Machine-learning estimates, not calculations

1. ZnO (P63mc), +1 state of the interstitial Fe atom, wurtzite: surrogate HSE06 migration barrier 0.46 eV
2. rutile TiO2, Fe_i with charge 0: estimated r2SCAN migration barrier 0.74 eV
3. Si2N2O, +3 state of interstitial Ti atoms, orthorhombic: ML-HSE06 diffusion barrier 1.04 eV
4. SrTiO3, diffusing Ni interstitials carrying total charge +2, tetragonal: estimated r2SCAN migration energy 2.06 eV
5. CaF2 (Fm-3m), Cl_F with a neighbouring V_F, q = -1, fluorite-type: ML-HSE06 kinetic barrier to long-range diffusion 3.39 eV
6. CdTe (F-43m), Cr in interstitial configuration in charge state +1, zinc-blende: ML-predicted r2SCAN migration enthalpy 0.47 eV
7. LiTaO3, Br_int, q = -1, rhombohedral: estimated r2SCAN migration barrier 1.05 eV
8. rock-salt TiC, He interstitial: ML-estimated r2SCAN migration barrier 1.02 eV
9. GaAs (F-43m), vacancy-mediated Na diffusion, zinc-blende, on Ga's site, paired with a vacancy of Ga, charge -5: surrogate r2SCAN migration barrier 2.13 eV
10. bulk 2H-WSe2, Fe interstitial in charge state 0: ML-estimated r2SCAN kinetic barrier to long-range diffusion 1.09 eV
11. ZrO2 (P21/c), Pd interstitial with charge +1, monoclinic: estimated r2SCAN long-range migration barrier 2.71 eV
12. Y2O3, Se_O with a neighbouring V_O in the 0 charge state, bixbyite: ML-predicted r2SCAN long-range migration barrier 2.9 eV
13. ZrSiO4 (I41/amd), diffusing Lu interstitials, q = +3, zircon-type: estimated r2SCAN migration energy 1.15 eV
14. SiC (F-43m), C-site Cl with an adjacent C vacancy [-1], 3C: ML-estimated HSE06 rate-limiting migration barrier 4.13 eV
15. In2O3 (Ia-3), interstitial Ru, q = +1, bixbyite: ML-HSE06 diffusion barrier 1.59 eV
16. GeO2 (P3121), vanadium migration by the interstitial mechanism, α-quartz, charge +1: ML-estimated DFT (r2SCAN) migration barrier 1.03 eV